At the ML-r²SCAN level, amorphous SiO2/HfO2 with an oxide layer of 50% Al and 50% Y (remark: a learned potential made the glass; this method failed a lab check; the HfO2 is largely crystalline) shows a threshold shift of -0.171 V.

According to ML-r²SCAN, an amorphous SiO2/HfO2 stack with an oxide layer whose cations are 75% polonium and 25% magnesium (remark: a learned potential made the glass; this method failed a lab check; the HfO2 is largely crystalline) has a threshold shift of -0.782 V.

At the ML-r²SCAN level, an amorphous SiO2/HfO2 stack with an oxide layer whose cations are 75% holmium and 25% tantalum (remark: a learned potential made the glass; this method failed a lab check; the HfO2 is largely crystalline) shows a threshold shift of -0.235 V.

At the ML-r²SCAN level, an amorphous SiO2/HfO2 stack with an oxide layer whose cations are 75% tin and 25% tantalum (remark: a learned potential made the glass; this method failed a lab check; the HfO2 is largely crystalline) shows a threshold shift of -0.092 V.

According to ML-r²SCAN, an amorphous SiO2/HfO2 stack with an oxide layer whose cations are 50% copper and 50% thulium (remark: a learned potential made the glass; this method failed a lab check; the HfO2 is largely crystalline) has a threshold shift of -0.467 V.

According to ML-r²SCAN, an amorphous SiO2/HfO2 stack with an oxide layer whose cations are 50% beryllium and 50% radium (remark: a learned potential made the glass; this method failed a lab check; the HfO2 is largely crystalline) has a threshold shift of -0.669 V.

According to ML-r²SCAN, an amorphous SiO2/HfO2 stack with an oxide layer whose cations are 75% aluminum and 25% radium (remark: a learned potential made the glass; this method failed a lab check; the HfO2 is largely crystalline) has a threshold shift of -0.332 V.

According to ML-r²SCAN, amorphous SiO2/HfO2 with an oxide layer of 50% Gd and 50% Rb, at 3.6×10¹⁴ cations/cm² (remark: a learned potential made the glass; this method failed a lab check; the HfO2 is largely crystalline) has a threshold shift of -1.228 V.

At the ML-r²SCAN level, an amorphous SiO2/HfO2 stack with an oxide layer whose cations are 50% germanium and 50% zirconium (remark: a learned potential made the glass; this method failed a lab check; the HfO2 is largely crystalline) shows a threshold shift of -0.083 V.

According to ML-r²SCAN, an amorphous SiO2/HfO2 stack with an oxide layer whose cations are 50% sodium and 50% molybdenum (remark: a learned potential made the glass; this method failed a lab check; the HfO2 is largely crystalline) has a threshold shift of -1.106 V.

According to ML-r²SCAN, an amorphous SiO2/HfO2 stack with an oxide layer whose cations are 50% lanthanum and 50% bismuth (remark: a learned potential made the glass; this method failed a lab check; the HfO2 is largely crystalline) has a threshold shift of -0.713 V.

According to ML-r²SCAN, an amorphous SiO2/HfO2 stack with an oxide layer whose cations are 50% indium and 50% vanadium (remark: a learned potential made the glass; this method failed a lab check; the HfO2 is largely crystalline) has a threshold shift of -0.144 V.

At the ML-r²SCAN level, amorphous SiO2/HfO2 with an oxide layer of 75% V and 25% B (remark: a learned potential made the glass; this method failed a lab check; the HfO2 is largely crystalline) shows a threshold shift of -0.206 V.

At the ML-r²SCAN level, amorphous SiO2/HfO2 with an oxide layer of 75% Lu and 25% Na (remark: a learned potential made the glass; this method failed a lab check; the HfO2 is largely crystalline) shows a threshold shift of -0.691 V.

According to ML-r²SCAN, amorphous SiO2/HfO2 with an oxide layer of 75% Sr and 25% Bi (remark: a learned potential made the glass; this method failed a lab check; the HfO2 is largely crystalline) has a threshold shift of -1.141 V.

According to ML-r²SCAN, an amorphous SiO2/HfO2 stack with an oxide layer whose cations are 50% cerium and 50% promethium (remark: a learned potential made the glass; this method failed a lab check; the HfO2 is largely crystalline) has a threshold shift of -0.506 V.

According to ML-r²SCAN, amorphous SiO2/HfO2 with an oxide layer of 75% Pr and 25% Sn (remark: a learned potential made the glass; this method failed a lab check; the HfO2 is largely crystalline) has a threshold shift of -0.490 V.

At the ML-r²SCAN level, an amorphous SiO2/HfO2 stack with an oxide layer whose cations are 75% niobium and 25% beryllium (remark: a learned potential made the glass; this method failed a lab check; the HfO2 is largely crystalline) shows a threshold shift of -0.119 V.

At the ML-r²SCAN level, an amorphous SiO2/HfO2 stack with an oxide layer whose cations are 75% vanadium and 25% cesium (remark: a learned potential made the glass; this method failed a lab check; the HfO2 is largely crystalline) shows a threshold shift of -0.878 V.

At the ML-r²SCAN level, an amorphous SiO2/HfO2 stack with an oxide layer whose cations are 75% germanium and 25% lithium (remark: a learned potential made the glass; this method failed a lab check; the HfO2 is largely crystalline) shows a threshold shift of -0.387 V.

According to ML-r²SCAN, an amorphous SiO2/HfO2 stack with an oxide layer whose cations are 75% titanium and 25% tin (remark: a learned potential made the glass; this method failed a lab check; the HfO2 is largely crystalline) has a threshold shift of -0.130 V.

According to ML-r²SCAN, an amorphous SiO2/HfO2 stack with an oxide layer whose cations are 75% barium and 25% thulium (remark: a learned potential made the glass; this method failed a lab check; the HfO2 is largely crystalline) has a threshold shift of -1.136 V.

According to ML-r²SCAN, an amorphous SiO2/HfO2 stack with an oxide layer whose cations are 75% lutetium and 25% praseodymium (remark: a learned potential made the glass; this method failed a lab check; the HfO2 is largely crystalline) has a threshold shift of -0.337 V.

According to ML-r²SCAN, amorphous SiO2/HfO2 with an oxide layer of 50% Ba and 50% In, at 10.9×10¹⁴ cations/cm² (remark: a learned potential made the glass; this method failed a lab check; the HfO2 is largely crystalline) has a threshold shift of -0.909 V.

At the ML-r²SCAN level, an amorphous SiO2–HfO2 dielectric stack whose tin oxide interlayer contains 3.6×10¹⁴ cations per square centimetre (remark: a learned potential made the glass; this method failed a lab check; the HfO2 is largely crystalline) shows a threshold shift of -0.016 V.

At the ML-r²SCAN level, an amorphous SiO2/HfO2 stack with an oxide layer whose cations are 75% scandium and 25% yttrium (remark: a learned potential made the glass; this method failed a lab check; the HfO2 is largely crystalline) shows a threshold shift of -0.188 V.

According to ML-r²SCAN, amorphous SiO2/HfO2 with an oxide layer of Ti, at 3.6×10¹⁴ cations/cm² (remark: a learned potential made the glass; this method failed a lab check; the HfO2 is largely crystalline) has a threshold shift of -0.090 V.

At the ML-r²SCAN level, an amorphous SiO2/HfO2 stack with an oxide layer whose cations are 75% silver and 25% titanium (remark: a learned potential made the glass; this method failed a lab check; the HfO2 is largely crystalline) shows a threshold shift of -0.859 V.

At the ML-r²SCAN level, an amorphous SiO2/HfO2 stack with an oxide layer whose cations are 75% sodium and 25% yttrium (remark: a learned potential made the glass; this method failed a lab check; the HfO2 is largely crystalline) shows a threshold shift of -1.359 V.

According to ML-r²SCAN, amorphous SiO2/HfO2 with an oxide layer of 50% Gd and 50% Tc (remark: a learned potential made the glass; this method failed a lab check; the HfO2 is largely crystalline) has a threshold shift of -0.319 V.

At the ML-r²SCAN level, amorphous SiO2/HfO2 with an oxide layer of 50% Pb and 50% W (remark: a learned potential made the glass; this method failed a lab check; the HfO2 is largely crystalline) shows a threshold shift of -0.580 V.

According to ML-r²SCAN, an amorphous SiO2/HfO2 stack with an oxide layer whose cations are 75% lead and 25% samarium (remark: a learned potential made the glass; this method failed a lab check; the HfO2 is largely crystalline) has a threshold shift of -0.814 V.